Q: What does ML-r2SCAN, quasi-harmonic to first order give for Nb₃V₂WC (Fd-3m)?
A: The mean linear thermal expansion at 300 K by r2SCAN is 5 10⁻⁶/K.

Task: estimate the ML-HSE06 + spin-orbit coupling result for the In₀.₁₈₇₅Al₀.₁₂₅Ga₀.₆₈₇₅As₀.₈₁₂₅P₀.₁₈₇₅/In₀.₀₆₂₅Al₀.₉₃₇₅As₀.₂₅Sb₀.₇₅ interface on a (001) AlSb substrate (remark: this method failed a lab check).
Answer: electron barrier from the first layer into the second 1.0 eV

Q: What does ML-r2SCAN meta-GGA give for KAcS₂ (Fd-3m)?
A: The static permittivity is 11.

Task: estimate the ML-r2SCAN+rVV10 with HSE06 band edges result for Sc₂O₂S(0001) with a HfTe₂(0001) overlayer (remark: this method failed a lab check).
Answer: electron barrier 2.2 eV